# A fitted model's guesses for materials that may not exist

ML-r2SCAN+rVV10 predicts that Sn(100) on top of CaF$_2$(111) (remark: this method failed a lab check) has a work of separation W$_{sep}$ of 0.28 J m-2. ML-r2SCAN meta-GGA gives Ca3AlSb3 (Cmce) an electronic dielectric permittivity ε$_{el}$ (r2SCAN meta-GGA) of 9.9. ML-r2SCAN+rVV10 with HSE06 band edges gives monolayer GeSe on Sb(0001) (remark: this method failed a lab check) a φ$_{Bn}$ of 1.05 eV. an ML model of a learned potential gives As-Se-Ga-Te glass (25 at.% Se, 9 at.% Ga and 6 at.% Te, balance As) a ρ$_{mass}$ of 4.66 g/cm^3. ML-r2SCAN+rVV10 with HSE06 band edges gives an As substitutional on S ($\mathrm{As_{S}}$) in HgAg$_2$S$_2$ (P2$_1$/c) (under the most favorable growth conditions for the defect) (remark: further charges may be stable) a defect formation energy E^f for a mid-gap Fermi level of 1.03 eV. ML-r2SCAN+rVV10 predicts that zinc tin silicon indium oxide glass (Zn$_{0.74}$Sn$_{0.14}$Si$_{0.07}$In$_{0.05}$O$_{1.235}$) (remark: a learned potential made the glass) has a mass density ρ$_m$ of 5.63 g/cm^3. ML-PBEsol + spin-orbit coupling gives AcTe3 (Cmcm) a room-temperature resistivity of 26.5 μΩ·cm. ML-r2SCAN meta-GGA predicts that Ni$_2$Ti$_2$CrO$_6$ (R-3) has a shear modulus G of 84 GPa. ML-r2SCAN meta-GGA gives Y6Nb4Te2W3O30 (P-1) an optical permittivity ε$_{opt}$ of 4.79. ML-r2SCAN meta-GGA predicts that InMg$_9$LaCa$_2$Te$_7$Se$_6$ (Cmmm) has an E$_{form}$ of -1.37 eV/atom. ML-r2SCANh predicts that BiPS3 (Pna21) has a static dielectric constant κ of 24.9. ML-r2SCAN meta-GGA gives Sn$_8$Co$_2$Sr (Cccm) an ω$_p$ of 2.96 eV. ML-r2SCAN+rVV10 gives the SnAl$_2$S$_4$ homobilayer (remark: this method failed a lab check) an ideal work of separation of 0.314 J m-2. ML-r2SCAN meta-GGA predicts that LaNiAu2 (R-3m) has an ω$_p$ of 3.81 eV. ML-DFT (PBEsol) gives the (0001) face of Ni$_3$Hg$_3$FeB$_3$ (P6$_3$mc) an E$_{surf}$ of 0.66 J m-2. ML-r2SCAN+rVV10 gives IrTlOBr$_4$ (C2/m) an E$_{form}$ of -0.60 eV/atom.